Estimates, from a fitted model

For each compound: ML-estimated bandgap [eV]; ML-estimated volume per atom [Å³/atom]
orthorhombic Ag2BaO2 (No. 71) is 2.79 18.44
Ag3CdCsH6OSi5 is 1.84 17.30
Br2Mn2O7 is 2.21 14.90
Nb0.78Ta0.22CrO4 is 2.42 10.86
orthorhombic Mn0.69Zn0.31GeN2 (No. 33) is 2.58 11.89
Sn0.65Al0.35O2 is 4.28 10.84
AgRb8S15Sn3Y3 is 2.64 28.0
GeI12K4Mg2 is 2.06 39.5
TeCO is 3.75 25.9
NdGaAg2S4 is 1.90 21.5
B2ClInO4 is 4.74 13.12
As2Na3NdS8 is 2.29 24.5
HCl0.98Br0.02 (Fm-3m) is 8.50 19.66
Ga4Ag2Te7 is 1.17 29.8
CoGd2O6V is 1.02 11.52
O12SSr3Te3 is 4.11 15.97
Al3CeS6 is 2.39 21.4
Cu1.8Bi0.2O is 2.09 13.81
Gd0.6Tb1.4S3 is 2.15 22.2
GdMg2H7Pd is 1.50 9.95
tetragonal Ag2AlGaSe4 (No. 82) is 2.19 24.1
CrIn2O6 is 2.18 13.01
InSbTe4 is 0.37 32.1
CdSb2Te is 0.32 30.2